Machine-learning estimates, not calculations

| Crystal | Space group | Case | Functional | Remark | Result |
|---|---|---|---|---|---|
| 4H-SiC | P63mc | complex of substitutional Bi on the C sublattice and Cl in place of one C atom | surrogate HSE06 | shallow levels aren't counted | CBM-referenced depth of ε(+1/0) 0.71 eV |
| β-Ga2O3 | - | Hf_Ga-Te_O complex | estimated HSE06 | shallow levels aren't counted | +3/+1 level below the conduction band minimum 2.87 eV |
| bixbyite In2O3 | Ia-3 | interstitial Co immediately neighbouring one B atom in place of a host In atom | ML-predicted HSE06 | shallow levels aren't counted | charge transition level (+3/+2) below the conduction band minimum 1.48 eV |
| HfSiO4 | I41/amd | Zn on Hf's site next to interstitial H | surrogate HSE06 | shallow levels aren't counted | transition level below conduction band (+1/0) 6.73 eV |
| alpha-quartz SiO2 | P3221 | complex of C in place of one O atom and an O_i interstitial | estimated HSE06 | shallow levels aren't counted | transition level below conduction band (-1/-2) 1.09 eV |
| β-Si3N4 | - | nearest-neighbor pair of a Mn atom at an interstitial site and Mg on the Si site | estimated HSE06 | shallow levels aren't counted | energy of the 0/-1 transition below the conduction band bottom 2.77 eV |
| monoclinic ZrO2 | P21/c | extra Mn atom between lattice sites next to one Hf atom in place of a host Zr atom | ML-estimated HSE06 | shallow levels aren't counted | charge transition level (+3/+2) below the conduction band minimum 3.28 eV |